crystal	space group	method	predicted band gap Eg [eV]
Na₃AlOs₂Si₂O₁₂	I4₁/acd	ML-HSE	2.36